Learned estimates of DFT results for real and hypothetical materials (not simulated directly):

Nd(0001)/InS(010)
functional: ML-r2SCAN+rVV10 with HSE06 band edges
remark: this method failed a lab check; 4f levels left out
electron injection barrier: 0.7 eV

ScGe(010)/SiSe2(110)
functional: ML-r2SCAN+rVV10 with HSE06 band edges
remark: this method failed a lab check
electron injection barrier: 0.2 eV

LaZn5(10-10)/BeS(110)
functional: ML-r2SCAN+rVV10 with HSE06 band edges
remark: this method failed a lab check
electron injection barrier: 1.3 eV

Pt(111)/CsAgO(110)
functional: ML-r2SCAN+rVV10 with HSE06 band edges
remark: this method failed a lab check
electron injection barrier: 1.5 eV